Surrogate-model predictions

compound, symmetry, system, theory, remark, result
"Hf0.5Zr0.5O2 in hafnia's polar orthorhombic form, with Hf and Zr in alternate (001) planes", -, Ga replacing a Hf atom next to Mn substituting for Zr, estimated HSE06, -, neutral complex dissociation energy 0.64 eV
polar orthorhombic HfO2, -, I on O's site next to Na on Hf's site, ML-estimated HSE06, shallow levels aren't counted, +4/+2 thermodynamic level (from VBM) 0.77 eV
tungstenite (WS2), P63/mmc, P on W's site next to Sn on W's site, estimated HSE06, -, binding energy (positive if they attract) (between neutral defects) 0.18 eV
ZnSe, -, "mobile interstitial Mn in charge state 0, zinc-blende", surrogate r2SCAN, -, migration energy 0.45 eV
bixbyite In2O3, -, nearest-neighbour pair of the H interstitial and the Be-on-In substitution, estimated HSE06, shallow levels aren't counted, thermodynamic charge transition level (+1/0) from the valence band 0.69 eV
cubic InP, F-43m, Cd_In substitutional defect paired with the Ge_In substitutional defect at nearest-neighbour distance, ML-predicted HSE06, -, pair binding energy (Cd_In(-1) + Ge_In(+1) → Cd_In–Ge_In(0)) 0.32 eV
CuAu-I ordered InGaAs2, P-4m2, "Cu_Ga-Cl_i pair, an ordered alloy", ML-estimated HSE06, -, binding energy evaluated at the valence band's top 0.78 eV
cubic BN, -, Zn on B's site next to interstitial Ni, ML-predicted HSE06, -, equilibrium binding energy at mid-gap 1.39 eV